Estimated by a model fitted to DFT

ML-estimated r2SCAN+rVV10 predicts that P6/mmm SrAg5(0001) on P63/mmc SrIn2P2(0001) (remark: this method failed a lab check: work of separation) has a work of separation of 1.88 J/m².

ML-estimated r2SCAN+rVV10 predicts that a cubic Pt(111)/tetragonal YPO4(110) junction (remark: this method failed a lab check: work of separation) has a work of separation of 0.82 J/m².